Estimates for ideal, clean interfaces

surrogate r²SCAN+rVV10 run on P6/mmm TaB2(10-11) on Cmcm ZrTe5(010) finished: work of separation = 0.55 J/m²
surrogate r²SCAN+rVV10 run on A15 trichromium silicide (100) on bcc vanadium(100) finished: work of separation = 4.75 J/m²
surrogate r²SCAN+rVV10 run on P-3m1 Sb2Te(0001) on P6/mmm SrAg5(0001) finished: work of separation = 1.04 J/m²
surrogate r²SCAN+rVV10 run on gallium phosphate (01−12) covered by molybdenum(110) (remark: this method failed a lab check: a work of adhesion's change between two substrates) finished: work of separation = 1.77 J/m²
surrogate r²SCAN+rVV10 run on monoclinic tantalum triselenide (001) on cubic LaPt2(110) finished: work of separation = 1.67 J/m²
surrogate r²SCAN+rVV10 run on body-centered tetragonal indium(101) on orthorhombic germanium selenide (100) (remark: this method failed a lab check: work of separation) finished: work of separation = 0.56 J/m²
surrogate r²SCAN+rVV10 run on hexagonal zirconium(10-10) on zinc-blende aluminum antimonide (100) (remark: this method failed a lab check: work of separation) finished: work of separation = 2.9 J/m²
surrogate r²SCAN+rVV10 run on P4/mmm MnPt(001) on Pnma Sb2Se3(100) (remark: this method failed a lab check: work of separation) finished: work of separation = 2.01 J/m²